At the ML-r²SCAN level, FePd7Al8 (Fd-3m, cubic) shows a magnitude of the spin polarisation P at the Fermi energy of 0 %. According to ML-r2SCAN with HSE06 band edges, Eu on Sr's site in SrAl2S4 (Fddd) (in the growth that favours it most) (remark: further charges may be stable) has a defect formation energy ΔHD,q (q = +1, EF = EV) of -1.1 eV.